Surrogate-model predictions

ML-r2SCAN+rVV10 gives ZrS2(0001) [P-3m1]/Te2O5(10-1) [P21] a work of separation of 0.24 J/m².
ML-r2SCAN+rVV10 predicts that Ho2O2Se(0001) [P-3m1]/BiOBr(001) [P4/nmm] has a work of separation of 0.31 J/m².
ML-r2SCAN+rVV10 predicts that Fm-3m HfN(100) on Ibam Ba2ZnAs2(110) (remark: this method failed a lab check: work of separation) has a work of separation of 0.66 J/m².
ML-r2SCAN+rVV10 predicts that CdS(110) [F-43m]/SrS(100) [Fm-3m] has a work of separation of 0.45 J/m².
ML-r2SCAN+rVV10 gives K2S3(010) [Cmc21]/Zr3GeO8(001) [I-42m] a work of separation of 0.64 J/m².
ML-r2SCAN+rVV10 predicts that VTc(110) [Pm-3m]/NiSi2(110) [Fm-3m] has a work of separation of 4.28 J/m².
ML-r2SCAN+rVV10 gives K2PdCl6(111) [Fm-3m]/La2GeI2(0001) [R-3m] a work of separation of 0.2 J/m².
ML-r2SCAN+rVV10 gives SrSn2As2(0001) [R-3m]/CeO2(111) [Fm-3m] (remark: this method failed a lab check: work of separation) a work of separation of 0.46 J/m².